Throughout this document, values are a machine-learned model's estimates of what the named functional would produce, not calculations or measurements. Some random noise has been added.

Entry for a defect pair in SiO2 (P3221) with the vanadium interstitial next to Au substituting for Si: ML-HSE06 neutral-state binding energy = 8.7 eV.
What does ML-HSE06 give for the binding energy of zinc-blende GaP containing a single vanadium interstitial and a single Bi atom replacing P as nearest neighbours (remark: all defects neutral)? 0.0 eV.
The ML-HSE06 result for the defect binding energy (pair and separate parts all uncharged, positive means bound) of a single Cr atom replacing N immediately neighbouring one H atom in an interstitial position in orthorhombic Si2N2O is 3.9 eV.
The ML-HSE06 result for the pair stabilization energy (energy saved by combining two neutral defects into a neutral complex) of the Ru interstitial adjacent to one La atom in place of a host Zr atom in ZrSiO4 is 5.3 eV.
In the case of a single Ti interstitial and one C atom in place of a host N atom side by side in BN (F-43m) (remark: all defects neutral), the pairwise binding energy from ML-HSE06 is about 5.4 eV.
If ML-HSE06 is used for Ru on the Ga sublattice directly beside S substituting for Sb in GaSb (F-43m), the resulting pair dissociation energy (energy needed to split the neutral pair into isolated neutral defects) is 0.9 eV.
If you need the neutral-state binding energy for a complex of the Ni-on-Ge substitution and a single Al interstitial at nearest-neighbour separation in GeO2 (P42/mnm), ML-HSE06 gives 3.5 eV.
ML-HSE06 | the 1NN complex of one O atom in an interstitial position with C on the P sublattice in zinc-blende GaP | neutral-pair binding energy | 0.4 eV
Based on ML-HSE06, the association energy (energy released on pairing, with all species neutral) for the centre in SrTiO3 (I4/mcm) resulting from the capture of an interstitial Mo atom by the V_O defect is estimated at about 1.7 eV.
Method: ML-HSE06; property: pair binding energy; structure: the S_P substitutional defect as a nearest neighbour of B on the Ga sublattice in zinc-blende GaP (remark: all defects neutral); value: 0.5 eV.
For Sb occupying one Ga site adjacent to one Mo atom in place of a host Ga atom in zinc-blende GaAs, ML-HSE06 gives the neutral-pair binding energy (positive when the pair is more stable than its separate neutral parts) as 1.0 eV.
The ML-HSE06 number for the defect-pair binding energy of a complex of F substituting for Te and the Mn_i defect at nearest-neighbour separation in CdTe (F-43m) (remark: all defects neutral) is about 1.0 eV.
With exchange and correlation described by ML-HSE06, the neutral complex binding energy for S occupying one O site as a nearest neighbour of a single In atom replacing Ti in tetragonal SrTiO3 is 0.5 eV.
This section concerns a defect pair in anatase TiO2 with substitutional Br on the O site next to Au at an interstitial site, whose binding energy (cost of moving the two defects far apart, all species neutral) in ML-HSE06 is 1.6 eV.
